C5Sc4Ti [I4/mmm] by ML-r²SCAN => CIE L* 71.0
Ca3Fe2Sn4 [C2/m] by ML-r²SCAN => CIE L* 75.4